Estimated by a model fitted to DFT

[surrogate HSE06] silicon, extra Si atom between lattice sites with N at an interstitial site as its nearest neighbour: binding energy of the pair in charge state -1 = 2.8 eV
[ML-r2SCAN] CdTe (F-43m), vacancy-mediated B diffusion, zinc-blende, on Cd's site, paired with a vacancy of Cd, charge -3: migration barrier = 1.89 eV
[estimated HSE06] wurtzite AlN (P63mc), phosphorus at an aluminum site beside hafnium replacing an aluminum atom: stabilization energy of the pair in Hf_Al(+1) + P_Al(-2) → Hf_Al–P_Al(-1) = 1.97 eV
[estimated r2SCAN] Si3N4 (P63/m), interstitial carbon diffusion, β-phase, charge -2: migration enthalpy = 1.01 eV
[ML-HSE06] bixbyite In2O3 (Ia-3), interstitial H paired with one N atom in an interstitial position at nearest-neighbour distance: binding energy (positive if they attract) (H_i(+1) + N_i(-1) → H_i–N_i(0)) = 1.51 eV
[surrogate HSE06] c-BN, Sr_B-F_i complex: Fermi-level-dependent binding energy at mid-gap = 0.51 eV
[ML-estimated HSE06] Hf0.5Zr0.5O2 in hafnia's polar orthorhombic form, with Hf and Zr in alternate (001) planes, Cu on Hf's site next to Si on Hf's site (remark: shallow levels aren't counted): +2/+1 charge-state transition energy above the VBM = 0.44 eV
[ML-HSE06 hybrid DFT] wurtzite GaN (P63mc), Te on N's site next to interstitial vanadium (V, which isn't a vacancy): pair binding energy (positive if bound) for Fermi level at the valence band maximum = -1.38 eV
[ML-predicted HSE06] hafnon, HfSiO4, first-neighbour pair formed by Mo at a site normally held by Hf and substitutional N on the O site: complex binding energy, Mo_Hf(+2) + N_O(+5) → Mo_Hf–N_O(+7) = -2.9 eV
[ML-estimated HSE06] Al2O3, interstitial Ta atom, q = +3, θ-phase: migration barrier = 2.05 eV
[surrogate HSE06] hexagonal La2O3, P atom at an interstitial site in charge state +1: hopping barrier for long-range diffusion = 1.34 eV
[ML-predicted HSE06] monoclinic Ga2O3, one C atom in an interstitial position next to Ta occupying one Ga site: charge-conserving binding energy for Ta_Ga(+2) + C_i(+1) → Ta_Ga–C_i(+3) = -0.86 eV